Calculated results with some random noise added

- HfZrO4 (space group Pc), nearest-neighbor pair of a Sc_Hf substitution and N substituting for O, an ordered alloy: approximate HSE06 binding energy (positive if they attract) (N_O(-1) + Sc_Hf(-1) → N_O–Sc_Hf(-2)) -0.61 eV
- InGaZnO4 (space group P2/m), Zn on Ga's site next to a vacancy of Ga, an ordered alloy: approximate HSE06 (remark: the host may rearrange around Zn_Ga–v_Ga(-1); the host may rearrange around v_Ga(0); v_Ga can rearrange into a lower defect) complex binding energy for total charge -1 0.3 eV
- wurtzite AlN, Li occupying one Al site with the Zn-on-Al substitution as its nearest neighbour: approximate HSE06 complex binding energy, Li_Al(0) + Zn_Al(-1) → Li_Al–Zn_Al(-1) 0.01 eV
- wurtzite GaN, complex of Sc on the Ga site and a missing Ga atom: approximate HSE06 (remark: Sc_Ga–v_Ga can rearrange into a lower defect) binding energy (positive if they attract) (Sc_Ga(0) + v_Ga(-2) → Sc_Ga–v_Ga(-2)) -0.25 eV